Q: What does ML-DFT (r2SCAN) give for AgBe6Pb in #14?
A: The predicted band gap is 0.0 eV.

Q: What does ML-r²SCAN with HSE06's shift give for a-Te72Zn21Se7 (remark: a learned potential made the glass; this method failed a lab check)?
A: The predicted Tauc gap is 0.7 eV.